C8H22Al2F2N2S8Nb2 [#2] | ML-r²SCAN+rVV10 | mean electron mass 14.8 m_e
tetralithium diphosphate [#15] | ML-r2SCAN | mean electron mass 0.61 m_e